Estimates from a network trained on simulations (not calculations)

formula & space group & case & theory & result \\
\hline
C7H7IN2O3 & P-1 & - & ML-DFT-HSE06 & estimated energy band gap 3.03 eV \\
Y$_3$Pd$_2$Ga$_4$ & C2/m & (11$\bar{2}$) slab & ML-DFT-r2SCAN & work function φ 3.72 eV \\